MoIr3/c-BN(110)
functional: ML-r²SCAN with HSE06 band edges
remark: this method failed a lab check
n-SBH: 3.18 eV

Hf3Si2/c-BN(001)
functional: ML-r²SCAN with HSE06 band edges
remark: this method failed a lab check
n-SBH: 3.05 eV

Nb3Au2/GaN(000-1)
functional: ML-r²SCAN with HSE06 band edges
remark: this method failed a lab check
n-SBH: 1.02 eV

YGa6 on c-BN(110)
functional: ML-r²SCAN with HSE06 band edges
remark: this method failed a lab check
n-SBH: 2.30 eV

ZrBi/c-BN(001)
functional: ML-r²SCAN with HSE06 band edges
remark: this method failed a lab check
n-SBH: 3.05 eV

ZrC/SiGe(110)
functional: ML-r²SCAN with HSE06 band edges
remark: this method failed a lab check
n-SBH: 0.64 eV

TaNi2Ga/ZnTe(110)
functional: ML-r²SCAN with HSE06 band edges
remark: this method failed a lab check
n-SBH: 1.03 eV

MgGa2/Si(110), with interfacial As
functional: ML-r²SCAN with HSE06 band edges
remark: this method failed a lab check
n-SBH: 0.42 eV

VPd2/AlGaAs2(110)
functional: ML-r²SCAN with HSE06 band edges
remark: this method failed a lab check
n-SBH: 0.92 eV

PtTe2/CdZnTe2(110)
functional: ML-r²SCAN with HSE06 band edges
remark: this method failed a lab check
n-SBH: 0.95 eV

V2Ga5/ZnS(001)
functional: ML-r²SCAN with HSE06 band edges
remark: this method failed a lab check
n-SBH: 1.20 eV

Mo2B/N-terminated diamond(111)
functional: ML-r²SCAN with HSE06 band edges
remark: this method failed a lab check
n-SBH: 1.75 eV

Ta/c-BN(110)
functional: ML-r²SCAN with HSE06 band edges
remark: this method failed a lab check
n-SBH: 3.14 eV

ZrGe2/AlN(10-10)
functional: ML-r²SCAN with HSE06 band edges
remark: this method failed a lab check
n-SBH: 2.37 eV

Pd2B/InGaP2(001)
functional: ML-r²SCAN with HSE06 band edges
remark: this method failed a lab check
n-SBH: 0.92 eV

ZrMo2/α-Ga2O3(0001)
functional: ML-r²SCAN with HSE06 band edges
remark: this method failed a lab check
n-SBH: 0.24 eV

Ru2B3 on GaSb(110)
functional: ML-r²SCAN with HSE06 band edges
remark: this method failed a lab check
n-SBH: 0.22 eV

TiIr on AlP(001)
functional: ML-r²SCAN with HSE06 band edges
remark: this method failed a lab check
n-SBH: 0.56 eV

AuIn2/CdTe(001)
functional: ML-r²SCAN with HSE06 band edges
remark: this method failed a lab check
n-SBH: 0.30 eV

YGa6/AlGaN2(0001)
functional: ML-r²SCAN with HSE06 band edges
remark: this method failed a lab check
n-SBH: 1.56 eV

NiZn/Si(111), with interfacial Sc
functional: ML-r²SCAN with HSE06 band edges
remark: this method failed a lab check
n-SBH: 0.37 eV

V3Ge/6H-SiC(000-1)
functional: ML-r²SCAN with HSE06 band edges
remark: this method failed a lab check
n-SBH: 1.12 eV

Hf2Ga/diamond(111)
functional: ML-r²SCAN with HSE06 band edges
remark: this method failed a lab check
n-SBH: 4.10 eV

PtGe2 on Si(110)
functional: ML-r²SCAN with HSE06 band edges
remark: this method failed a lab check
n-SBH: 0.73 eV

NbIr/3C-SiC(100)
functional: ML-r²SCAN with HSE06 band edges
remark: this method failed a lab check
n-SBH: 0.64 eV

Ta2AlC/Si(100)
functional: ML-r²SCAN with HSE06 band edges
remark: this method failed a lab check
n-SBH: 0.27 eV

RhTe/GaSb(110)
functional: ML-r²SCAN with HSE06 band edges
remark: this method failed a lab check
n-SBH: 0.43 eV

YRh on AlN(0001)
functional: ML-r²SCAN with HSE06 band edges
remark: this method failed a lab check
n-SBH: 2.54 eV

AuCu3/AlGaAs2(001)
functional: ML-r²SCAN with HSE06 band edges
remark: this method failed a lab check
n-SBH: 1.00 eV

Sr5Ge3/GaN(0001)
functional: ML-r²SCAN with HSE06 band edges
remark: this method failed a lab check
n-SBH: 0.57 eV

Ru2P/InAs(100)
functional: ML-r²SCAN with HSE06 band edges
remark: this method failed a lab check
n-SBH: -0.38 eV

BeAu/Ge(100)
functional: ML-r²SCAN with HSE06 band edges
remark: this method failed a lab check
n-SBH: 0.68 eV